Predictions of a model fitted to DFT (not calculations):

We ran ML-r2SCAN+U and HSE06 on trigonal KMnCrF6 (space group P-31c) and found that its static dielectric constant is 5.56.
We ran ML-r2SCAN with hybrid band edges on the a-Nd0.8Ti0.2O2/gallium nitride insulator-semiconductor interface (remark: a learned potential made the glass; this method failed a lab check; 4f levels left out) and found that its electron barrier is 1.62 eV.
When the tantalum digermanide/aluminum antimonide (001) metal-semiconductor junction is calculated with ML-DFT (r2SCAN), the interface energy is 1.27 J/m².
We ran ML-r2SCAN+rVV10 on hexagonal Ra3(BO3)P (space group P63/mmc) and found that its mean lattice thermal conductivity with one isotope of each element at 300 K by the Boltzmann equation in r2SCAN is 1.72 W/(m K).
When the arsenic(0001)–ML antimony telluride interface is calculated with ML-r2SCAN+rVV10, the unrelaxed work of separation is 0.29 J/m².
When BiLa2H3O3 (space group P-6) is calculated with ML-hybrid DFT (HSE06), the predicted band gap is 2.92 eV.
When monoclinic Y4CTe2Se (space group P2/m) is calculated with ML-DFT (r2SCAN), the plasma frequency is 2.71 eV.
We ran ML-r2SCAN+rVV10 with HSE06 band edges on tetragonal lanthanum oxyfluoride (001)/tetragonal Ba2HfS4(001) and found that its valence offset (film less substrate) is -1.30 eV.
We ran ML-DFT (r2SCAN) on triclinic Ca3InGa2Cu3 (space group P-1) and found that its shear modulus is 28.0 GPa.
When rhombohedral calcium hexafluoroplatinate (01-12) grown on rhombohedral aluminum fluoride (11-20) is calculated with ML-r2SCAN+rVV10 (remark: this method failed a lab check), the work of separation is 0.98 J/m².
When tetragonal BaAg2Fe2 (space group I4/mmm) is calculated with ML-DFT (r2SCAN), the bulk modulus is 55 GPa.
When orthorhombic Ba5Sb4(100) grown on rhombohedral bismuth(01-12) is calculated with ML-r2SCAN+rVV10 (remark: this method failed a lab check), the work of separation is 0.71 J/m².